These calculated values have been blurred a little, so none is exact

* Hf0.5Zr0.5O2 in hafnia's polar orthorhombic form, with Hf and Zr in alternate (001) planes, W atom occupying a Hf site: approximate HSE06 (remark: some electrons of W_Hf(-3) may be the host's own) transition level above valence band (-1/-3) 5.01 eV
* wurtzite GaN, nearest-neighbor pair of substitutional manganese on the gallium sublattice and substitutional germanium on the gallium sublattice: approximate HSE06 transition level above valence band (+1/0) 1.2 eV
* polar orthorhombic HfO2, one Ta atom in place of a host Hf atom immediately neighbouring La occupying one Hf site: approximate HSE06 -1/-3 level relative to the VBM 5.04 eV
* alpha-Al2O3 (R-3c), nearest-neighbor pair of substitutional zirconium on the aluminum sublattice and a zirconium atom occupying an aluminum site: approximate HSE06 transition level for -1/-2 relative to the VBM 7.47 eV